Within ML-hybrid DFT (HSE06), a cobalt substitutional on titanium (Co_Ti) in orthorhombic BaTi4O9 (Pmmn) (remark: further charges may be stable) is found to have a donor level (0/1+) above E_v of 0.62 eV.
A carbon substitutional on oxygen (C_O) in rhombohedral CaZnO2 (R-3m) was studied in ML-hybrid DFT (HSE06) (remark: further charges may be stable), where its donor level (0/1+) above E_v equals 2.31 eV.
Be on O's site in Mg2Sc10Be3O20 (R-3) was studied in ML-DD-RSH-CAM (remark: further charges may be stable), where its donor level (0/1+) above E_v equals 5.69 eV.
Mn on K's site in KCuO (I4/mmm) was studied in ML-hybrid DFT (HSE06) (remark: further charges may be stable), where its donor level (0/1+) above E_v equals 1.86 eV.
Within ML-r2SCAN with HSE06 band edges, lithium in an interstitial position (Li_i) in triclinic AlVO4 (P-1) (remark: further charges may be stable) is found to have a donor level (0/1+) above E_v of 3.48 eV.
Within ML-hybrid DFT (HSE06), a beryllium-on-magnesium antisite (Be_Mg) in monoclinic Mg7Be16N15 (C2/m) (remark: further charges may be stable) is found to have a donor level (0/1+) above E_v of 0.09 eV.
A tungsten substitutional on niobium (W_Nb) in t-LaNbO4 was studied in ML-DD-RSH-CAM (remark: further charges may be stable), where its donor level (0/1+) above E_v equals 5.12 eV.
Within ML-hybrid DFT (HSE06), a vacant selenium site (Va_Se) in orthorhombic SrHgSiSe4 (Ama2) (remark: further charges may be stable) is found to have a donor level (0/1+) above E_v of 0.90 eV.
Within ML-r2SCAN with HSE06 band edges, a scandium substitutional on beryllium (Sc_Be) in tetragonal Be2GeSiP4 (I-4) (remark: further charges may be stable) is found to have a donor level (0/1+) above E_v of 1.44 eV.
A fluorine substitutional on selenium (F_Se) in orthorhombic Y2Se3O12 (Pba2) was studied in ML-hybrid DFT (HSE06) (remark: further charges may be stable), where its donor level (0/1+) above E_v equals 2.46 eV.
Within ML-r2SCAN with HSE06 band edges, a chromium substitutional on zinc (Cr_Zn) in hexagonal ZnO (P63mc) (remark: further charges may be stable) is found to have a donor level (0/1+) above E_v of 2.35 eV.
A tellurium substitutional on bismuth (Te_Bi) in monoclinic BiVO4 (P21/m) was studied in ML-DD-RSH-CAM (remark: further charges may be stable), where its donor level (0/1+) above E_v equals 2.65 eV.
An indium substitutional on cadmium (In_Cd) in rhombohedral Cd4ZnS5 (R3m) was studied in ML-hybrid DFT (HSE06) (remark: further charges may be stable), where its donor level (0/1+) above E_v equals 2.17 eV.
Within ML-r2SCAN+rVV10 with HSE06 band edges, a tellurium substitutional on arsenic (Te_As) in monoclinic ZnAs2O4 (P21/c) (remark: further charges may be stable) is found to have a donor level (0/1+) above E_v of 3.12 eV.
Within ML-hybrid DFT (HSE06), a dysprosium substitutional on magnesium (Dy_Mg) in orthorhombic Mg2VN3 (Cmc21) (remark: further charges may be stable; 4f levels left out) is found to have a donor level (0/1+) above E_v of 2.53 eV.
A zirconium substitutional on samarium (Zr_Sm) in cubic Sm3Au3Bi4 (I-43d) was studied in ML-DD-RSH-CAM (remark: further charges may be stable; 4f levels left out), where its donor level (0/1+) above E_v equals 0.67 eV.
A nitrogen substitutional on oxygen (N_O) in orthorhombic W2O3(PO4)2 (Pnma) was studied in ML-DD-RSH-CAM (remark: further charges may be stable), where its donor level (0/1+) above E_v equals 2.04 eV.
S on P's site in In4AsP3 (P-43m) was studied in ML-r2SCAN+rVV10 with HSE06 band edges (remark: further charges may be stable), where its donor level (0/1+) above E_v equals 1.13 eV.
Within ML-hybrid DFT (HSE06), Nd on Cd's site in Cd2SeS (P3m1) (remark: further charges may be stable; 4f levels left out) is found to have a donor level (0/1+) above E_v of 1.71 eV.
Samarium on the silver site in AgMg2ScTe4 (I-42m) was studied in ML-hybrid DFT (HSE06) (remark: further charges may be stable; 4f levels left out), where its donor level (0/1+) above E_v equals 2.12 eV.
Within ML-r2SCAN+rVV10 with HSE06 band edges, an indium-on-sulfur antisite (In_S) in monoclinic RaIn4S7 (Pc) (remark: further charges may be stable) is found to have a donor level (0/1+) above E_v of 2.16 eV.
A vacant beryllium site (Va_Be) in tetragonal ZnBe3O4 (I-42m) was studied in ML-r2SCAN with HSE06 band edges (remark: further charges may be stable), where its donor level (0/1+) above E_v equals 0.89 eV.
A vacant oxygen site (Va_O) in melilite-type Ba2ZnGe2O7 was studied in ML-r2SCAN with HSE06 band edges (remark: further charges may be stable), where its donor level (0/1+) above E_v equals 1.82 eV.
A gadolinium-on-oxygen antisite (Gd_O) in monoclinic Gd2Ni2O5 (C2/c) was studied in ML-DD-RSH-CAM (remark: further charges may be stable), where its donor level (0/1+) above E_v equals 3.06 eV.
Within ML-r2SCAN with HSE06 band edges, S vacancy in ZnHfS3 (Pnma) (remark: further charges may be stable) is found to have a donor level (0/1+) above E_v of 1.85 eV.
Within ML-r2SCAN with HSE06 band edges, an indium-on-sodium antisite (In_Na) in rhombohedral Na3Ca4In7Te6Se6 (R-3m) (remark: further charges may be stable) is found to have a donor level (0/1+) above E_v of 0.55 eV.
Within ML-hybrid DFT (HSE06), an oxygen interstitial (O_i) in monoclinic CsNb6TlSn4O20 (P21/c) (remark: further charges may be stable) is found to have a donor level (0/1+) above E_v of 0.69 eV.
A nitrogen interstitial (N_i) in monoclinic Ac2(CN2)3 (C2/m) was studied in ML-r2SCAN with HSE06 band edges (remark: further charges may be stable), where its donor level (0/1+) above E_v equals 1.18 eV.
Within ML-DD-RSH-CAM, a scandium substitutional on magnesium (Sc_Mg) in α-MgSO4 (remark: further charges may be stable) is found to have a donor level (0/1+) above E_v of 7.31 eV.
Within ML-hybrid DFT (HSE06), a vacant oxygen site (Va_O) in cubic Sr4Sb6O19 (I23) (remark: further charges may be stable) is found to have a donor level (0/1+) above E_v of 2.99 eV.
Within ML-r2SCAN with HSE06 band edges, a lanthanum substitutional on chromium (La_Cr) in triclinic C18H15CrNO3 (P-1) (remark: further charges may be stable) is found to have a donor level (0/1+) above E_v of 1.32 eV.
Cr on In's site in In7GaP8 (F-43m) was studied in ML-r2SCAN+rVV10 with HSE06 band edges (remark: further charges may be stable), where its donor level (0/1+) above E_v equals 0.37 eV.